Estimates, from a fitted model

For each compound: ML-estimated incompressibility [GPa]; ML-estimated Debye temperature [K]; ML-estimated thermal conductivity κ [W/(m K)]; ML-estimated Young's modulus [GPa]
YbMn2S2: 59 290 2.85 102
BrCl3: 7.0 140 1.06 11.4
Al₂CaLa₂Se₇: 50 240 0.67 63
LiSi6: 90 580 12.1 138
H₃Pr: 75 390 4.58 112
NSSb₂: 39 220 2.59 57
Tb3Te4: 56 200 2.79 72
Ca₂Co₉Si₁₁Sr₂Yb₆: 71 320 15.5 125
AgBiO₂: 63 190 1.75 53
AsCoV: 170 430 5.8 218
Ag₂Ca₂Cd: 45 210 51 48.9
Ir₂Zr₅: 130 220 3.88 89
Sr₀.₁Nb₀.₉Ga₀.₉₆₄: 140 390 10.8 209
Zn4Ti2O7(OH)2: 90 420 2.68 112
IInO₂Pb [No. 139]: 46 180 1.29 57
Eu₂Ge₂Mn₂Se₉: 41 200 1.14 46.5
CoCrGd: 90 260 7.2 93
Al₀.₈Co₁.₂₆₄Mn₅.₀₅₆W₀.₈₈: 150 430 6.5 226
BO₄Sc: 160 690 11.2 196
GeO₃Se: 38 320 3.94 62
Mn₂Nd₂O₇: 180 520 3.96 226
CeNdP₂Pt₅Ru₂: 170 230 5.6 167
As₄FH₄NSe₆: 18 180 1.12 23.3
SmMo4As12: 120 360 3.52 182
Mn3Co2Te6O17: 50 290 1.39 68
Be12Cr: 130 1100 46.4 299
Sm₂Ta₀.₁₆Ir₁.₈₄O₇: 190 390 3.04 190
O₁₁SiSr₂V₂Zn₂: 90 430 1.56 108
Br₅Cs₂Ho: 13 120 0.485 17.2
Nb₀.₉Cr₀.₁: 180 270 28.0 98
Cr₂O₈SbTa: 190 570 6.5 287
Nd4Si3Hf4: 79 240 5.5 107